## sodium oxide [#225], at 300 K
ML-r²SCAN results
isotopically pure lattice thermal conductivity: 10.2 W/(m K)